To the reader: each result here is what a machine-learned model estimates the named functional would give, not a calculation or measurement. Some random noise has been added.

Going by estimated r2SCAN, the segregation energy (dopant energy at the best interface site minus that inside the semiconductor) for the Ge_Si substitutional defect at the Si(111) face beneath a layer of Mo (remark: an idealized interface) should be 0.1 eV.
Within the estimated HSE06 approximation, the pair binding energy (neutral charge states, negative if unbound) for the first-neighbour pair formed by Hf substituting for Mg and S occupying one O site in MgO (Fm-3m) takes the value 0.2 eV.
If you need the defect-pair binding energy (all species neutral, positive for attraction) for the W_i defect and one Br atom in place of a host Sb atom in adjacent positions in the zinc-blende GaSb lattice, estimated HSE06 gives 0.78 eV.
The estimated HSE06 prediction for the association energy (energy released on pairing, with all species neutral) of an interstitial Ag atom and N on the O sublattice on neighbouring sites in HfZrO4 (Pc) is about 3.93 eV.
The short answer is that the estimated HSE06 defect-pair binding energy (all species neutral, positive for attraction) for the nearest-neighbour pair of Cr on the Si sublattice and substitutional Ru on the Ge site in SiGe, ordered as zinc blende (the real alloy is random) is 1.1 eV.
Estimated r2SCAN puts the segregation energy (final minus initial energy as the dopant leaves the semiconductor interior for the best interface site) for substitutional Ga at the interface of amorphous CaO on Si(001) (remark: an idealized interface; a learned potential made the glass) at -0.11 eV.
Based on estimated r2SCAN, the segregation energy (best interface site versus semiconductor bulk, negative values favour pile-up) for the Cr interstitial at the interface between amorphous ErLaO3 and Si(001) (remark: an idealized interface; a learned potential made the glass) is estimated at -5.1 eV.
The estimated r2SCAN solute segregation energy (energy with the dopant at its preferred interface site less that with it in the semiconductor) for a single In atom replacing Ge at the Ge(001) face beneath a layer of YGe (remark: an idealized interface) is -1.2 eV.
The estimated HSE06 number for the interstitial trapping energy of the defect in Si (Fd-3m) made by adding one Ni atom in an interstitial position to the Ga3V cluster (remark: all defects neutral) is 1.96 eV.
If you need the best-site segregation energy for interstitial Pd located at the Si(111)/Zr5Si3 boundary (remark: an idealized interface), estimated r2SCAN gives about -1.7 eV.
The estimated HSE06 result for the neutral-pair binding energy of a complex of one Fe atom in place of a host Ge atom and Nb on the Ge sublattice at nearest-neighbour separation in Ge is about 2.1 eV.
Turning to the Ru(0001)/baddeleyite-type HfO2(001) stack with 2.5 atoms/nm² of N between the layers (remark: this method failed a lab check: a work of adhesion's change between two substrates), the estimated r2SCAN+rVV10 relaxed separation work amounts to 1.7 J/m².
Estimated r2SCAN dopant segregation energy (best interface site relative to the semiconductor interior, negative if the interface is preferred) for substitutional As at an interface site in the Cu (fcc)/Si(111) stack (remark: an idealized interface): -0.9 eV.
Within estimated r2SCAN+rVV10, the relaxed film-substrate work of separation for rutile-type MgF2(100) covered first with an amount of Mn equivalent to 0.40 ML and then with Ag(001) (remark: this method failed a lab check: a work of adhesion's change between two substrates) comes to about 0.4 J/m2.
Question: For a pair of adjacent defects in germanium comprising one B atom in an interstitial position and one vanadium atom in an interstitial position (remark: all defects neutral), what is the defect-defect binding energy in estimated HSE06? Answer: 1.89 eV.
Result for In(101)/Al2O3(0001) (corundum structure) with Cl at a dose of 3.8e14 cm^-2 between film and substrate (remark: this method failed a lab check: a work of adhesion's change between two substrates), estimated r2SCAN+rVV10 level, relaxed work of separation: 1.1 J/m2.
The estimated r2SCAN segregation energy (dopant energy at the best interface site minus that inside the semiconductor) for the Ag_i defect at the Zr3Si2 (U3Si2 type)/Ge(110) interface (remark: an idealized interface) is -1.6 eV.
The estimated r2SCAN result for the segregation energy (best interface site versus semiconductor bulk, negative values favour pile-up) of Se on the Si sublattice at the junction of Pd and SiGe(110) (remark: an idealized interface) is -2.10 eV.
